Values estimated by a neural network.

Hf3Sc in Pm-3m, (211)-oriented surface by ML-GGA-PBEsol => work function 3.59 eV
P in Cu at 550 K by ML-r²SCAN => free energy of segregation to grain boundaries -0.87 eV
Cd2Ti5C3 in R-3m by ML-GGA-PBEsol => resistivity at 300 K 18.6 μΩ cm
In9Ge3As3P in R3m by ML-r²SCAN+rVV10 => estimated band gap 0.00 eV
BaZrxTi1−xO3 (x = 0.25)/KTaO3 interface on PbZrO3(001) by an ML model of a dielectric-dependent hybrid + SOC (remark: this method failed a lab check) => hole barrier from the first layer into the second 0.07 eV
GaPO4·H2O in C2/c by ML-r²SCANh (remark: without LO-TO splitting) => highest zone-center phonon frequency 3265 cm⁻¹
Tc2BiBa3O9 in C2/c, (130)-oriented surface, from the bulk band edges by ML-HSE06 => ionization potential 4.25 eV
a-K0.84Hf0.11Si0.05O0.74 by ML-r²SCAN with HSE06's shift (remark: a learned potential made the glass; this method failed a lab check) => estimated Tauc gap 3.40 eV